Surrogate-model predictions for materials that may not exist (not first-principles results).

La$_{10}$ThAl$_3$Si$_3$W$_6$ in Amm2; ML-r²SCAN; plasma frequency ω$_p$: 1.74 eV
Ni$_2$CrS$_4$ in Cm; ML-r²SCAN+rVV10; plasma frequency ω$_p$: 1.62 eV
FeCr$_3$N$_8$ in P31m; ML-r²SCAN; plasma frequency ω$_p$: 1.41 eV
MnCo$_4$Ga$_3$ in P4/mmm; ML-r²SCAN; plasma frequency ω$_p$: 3.53 eV
Ir$_3$Pt$_5$P$_3$ in R3m; ML-r²SCAN; plasma frequency ω$_p$: 3.94 eV
LiPd$_2$Be$_{15}$ in P3m1; ML-r²SCAN; plasma energy ħω_p (r2SCAN): 3.66 eV
Si$_4$Ni$_9$As$_2$Ir$_3$ in Pmc2$_1$; ML-r²SCAN; plasma frequency ω$_p$: 2.61 eV
Eu$_4$SnP in P3m1; ML-r²SCAN+rVV10; plasma frequency ω$_p$: 0.85 eV
Sc$_2$Co$_2$Ge in C2/c; ML-r²SCAN; plasma frequency ω$_p$: 2.04 eV
NiTi$_3$S$_6$ in P-31c; ML-r²SCAN; plasma frequency ω$_p$: 1.94 eV
Co$_6$ZnGa$_5$ in P-3m1; ML-r²SCAN; plasma energy ħω_p (r2SCAN): 3.80 eV
AuSiNb$_2$S$_4$ in P-3m1; ML-r²SCAN; plasma frequency ω$_p$: 2.65 eV
Mg$_4$Au$_3$In$_2$ in C2/m; ML-r²SCAN; plasma frequency ω$_p$: 6.41 eV
MgScPd in P6$_3$/mmc; ML-r²SCAN; plasma frequency ω$_p$: 4.35 eV
Ca$_3$La$_2$Cr$_2$Ga$_9$Rh in Imm2; ML-r²SCAN; plasma frequency ω$_p$: 2.06 eV
Y$_4$Cu$_2$Ga$_5$ in P2/m; ML-r²SCAN, from the Fermi surface; ⟨ω$_p$⟩: 4.09 eV